Surrogate-model predictions

compound, space group, system, theory, binding energy (energy released on pairing) for (Nb_Hf–Be_i)⁻⁴ from Nb_Hf⁻² + Be_i⁻² [eV]
polar orthorhombic HfO2, "Pca21, no. 29", defect pair of a Nb-for-Hf substitution and Be at an interstitial site, estimated hybrid DFT (HSE06), 0.6